Machine-learning estimates, not calculations

When As on C's site next to interstitial N in 4H-SiC is calculated with surrogate HSE06 (remark: shallow levels aren't counted), the transition level above valence band (+2/+1) is 0.8 eV.

We ran surrogate HSE06 on Na on Cu's site next to Y on Cu's site in cuprite Cu2O and found that its binding energy for all-neutral constituents is 0.14 eV.

When the B_Zn-Ta_Zn complex in wurtzite ZnO is calculated with ML-estimated HSE06, the binding energy (positive if they attract) (between neutral defects) is -0.18 eV.

We ran ML-HSE06 on interstitial Na next to interstitial Ni in diamond cubic Si and found that its charge-neutral pair binding energy is 0.06 eV.